Estimates from a network trained on simulations for materials that may not exist

ML-r²SCAN run on Dy3WO6(BO3) [P6_3, No. 173], (12-30) face finished: E_surf = 1.17 J/m2
ML-r²SCAN run on Hf3Zr9PC8S3 [Cm, No. 8], (110) face finished: E_surf = 1.81 J/m2
ML-r²SCAN run on CaBi2B4O10 [P-1, No. 2], (10-1) face finished: E_surf = 0.52 J/m2
ML-r²SCAN run on BaY6 [P4/nbm, No. 125], (212) face finished: E_surf = 0.78 J/m2
ML-r²SCAN+rVV10 run on BiAl2S4 [P-4m2], (113) surface finished: E_surf = 0.51 J/m2
ML-r²SCAN+rVV10 run on Sn2Ni2Hg [I41/amd], (107) surface finished: E_surf = 1.04 J/m2
ML-r²SCAN run on Zr2Pd3Si [Pmm2, No. 25], (102) face finished: E_surf = 1.76 J/m2
ML-r²SCAN run on GeW24Mo7 [Fm-3m, No. 225], (211) face finished: E_surf = 3.55 J/m2
ML-r²SCAN run on Co16NiRu3Pb4 [P-3m1, No. 164], (10-14) face finished: E_surf = 1.16 J/m2
ML-r²SCAN run on HgP15 [P-1, No. 2], (001) face finished: E_surf = 0.07 J/m2
ML-r²SCAN run on Ag4PdHg3 [P4/mmm, No. 123], (111) face finished: E_surf = 0.76 J/m2
ML-r²SCAN run on CoNi5 [Amm2], (100) surface finished: E_surf = 2.31 J/m2
ML-r²SCAN run on Tl2Mg11Zn4Te16 [Cm, No. 8], (021) face finished: E_surf = 0.31 J/m2
ML-r²SCAN run on Zr6C2O [Pnnm, No. 58], (012) face finished: E_surf = 2.07 J/m2
ML-r²SCAN run on Hf3Mg2Cr3N2 [P4/mmm], (001) surface finished: E_surf = 1.16 J/m2
ML-r²SCAN run on La2Ta2C3 [C2/m, No. 12], (10-1) face finished: E_surf = 1.48 J/m2
ML-r²SCAN run on Ge8Si15CS48 [P1, No. 1], (11-1) face finished: E_surf = 0.33 J/m2
ML-GGA-PBEsol run on MgAg5Au4 [P-1, No. 2], (10-1) face finished: E_surf = 1.08 J/m2
ML-r²SCAN+rVV10 run on Ba3Pd4Mn4 [Immm, No. 71], (017) face finished: E_surf = 0.90 J/m2
ML-r²SCAN run on Re2RhPt8 [C2/m, No. 12], (100) face finished: E_surf = 2.18 J/m2
ML-r²SCAN run on Co2Ta5O14 [P42/mnm], (001) surface finished: E_surf = 1.23 J/m2
ML-r²SCAN run on TiMg3 [R-3m, No. 166], (01-12) face finished: E_surf = 0.99 J/m2
ML-r²SCAN run on SbNbB4 [Cmmm, No. 65], (110) face finished: E_surf = 0.86 J/m2
ML-r²SCAN+rVV10 run on Al6Ga5PtRh3 [Pm, No. 6], (001) face finished: E_surf = 1.33 J/m2
ML-r²SCAN+rVV10 run on Ru3P4 [Pbam], (010) surface finished: E_surf = 1.90 J/m2
ML-r²SCAN run on MoPd [Pnma, No. 62], (001) face finished: E_surf = 2.04 J/m2
ML-r²SCAN run on ErTmIn3Mo3 [Cmc21], (221) surface finished: E_surf = 1.46 J/m2
ML-r²SCAN run on La2HfSc2GaO9 [P3m1, No. 156], (0001) face finished: E_surf = 0.94 J/m2
ML-r²SCAN run on SrCoSe [P4_2/mmc, No. 131], (101) face finished: E_surf = 0.68 J/m2
ML-r²SCAN run on Cu2GeP2 [I-42d, No. 122], (102) face finished: E_surf = 0.74 J/m2
ML-r²SCAN run on KTiS2 [R3m, No. 160], (10-14) face finished: E_surf = 0.33 J/m2
ML-RPBE run on Cu5Rh3 [Cmmm], (010) surface finished: E_surf = 1.46 J/m2